Machine-learning estimates, not calculations

According to estimated r2SCAN+rVV10, I4/m Nb5Te4(100) on Fm-3m TaN(100) has a W_sep of 0.68 J m⁻².